Task: estimate the ML-r2SCAN+rVV10 result for LiHgPO4 [P-421m].
Answer: phonon free energy at 200 K 69.7 meV per atom

Task: estimate the ML-r2SCAN meta-GGA result for Y2Zn [P63/mmc].
Answer: phonon free energy at 200 K -13.2 meV per atom

Q: What does ML-r2SCAN+U give for Sr3CaVO6 [C2/c]?
A: The phonon free energy at 200 K is 42.5 meV per atom.

Q: What does ML-r2SCAN meta-GGA give for Ba2GaNbO6 [P21/c]?
A: The phonon free energy at 200 K is 43.2 meV per atom.

Q: What does ML-r2SCAN meta-GGA give for Tl12Si5O16 [I23]?
A: The phonon free energy at 200 K is 30.6 meV per atom.

Q: What does ML-r2SCAN meta-GGA give for GaBP2 [P-1]?
A: The phonon free energy at 200 K is 57.7 meV per atom.

Task: estimate the ML-r2SCAN meta-GGA result for Yb2Ni3B6 [Cmmm].
Answer: phonon free energy at 200 K 63.5 meV per atom

Q: What does ML-r2SCAN meta-GGA give for RaFe2B2O7 [Cmcm]?
A: The phonon free energy at 200 K is 76.8 meV per atom.

Q: What does ML-r2SCAN meta-GGA give for MnAl2Se2S2 [P-1]?
A: The phonon free energy at 200 K is 21.6 meV per atom.

Q: What does ML-r2SCAN meta-GGA give for Eu2BN2Br [R-3m]?
A: The phonon free energy at 200 K is 39.8 meV per atom.

Task: estimate the ML-r2SCAN meta-GGA result for YNiAl4Ge2 [R-3m].
Answer: phonon free energy at 200 K 25.3 meV per atom

Task: estimate the ML-r2SCAN meta-GGA result for CN [Pnnm].
Answer: phonon free energy at 200 K 162.6 meV per atom

Task: estimate the ML-r2SCAN meta-GGA result for Sc2B3N2 [Cmmm].
Answer: phonon free energy at 200 K 92.2 meV per atom

Task: estimate the ML-r2SCAN+rVV10 result for Y2Bi2Se3S3 [R3m].
Answer: phonon free energy at 200 K -2.2 meV per atom

Task: estimate the ML-r2SCAN meta-GGA result for Bi3FeO6 [Cmc21].
Answer: phonon free energy at 200 K 30.2 meV per atom

Q: What does ML-r2SCAN+U give for Sr2CoTaO6 [Fm-3m]?
A: The phonon free energy at 200 K is 52.2 meV per atom.